Neural-network predictions (not first-principles results)

formula, symmetry, system, functional, formation energy E_f [eV]
Sr₂ErMoO₆, P2₁/c, "V_O⁰ center, O-rich limit", ML-r2SCAN, 5.41
CaBi₂Te₄, R3̄m, "V_Te⁰ center, Te-rich limit", ML-r²SCAN+rVV10, 2.09
CsNdS₂, R3̄m, "V_S⁰ center, S-rich limit", ML-r²SCAN+rVV10, 5.01
LaNi₂Pb, Pmma, "V_Pb⁰ center, Pb-rich limit", ML-r2SCAN, 1.65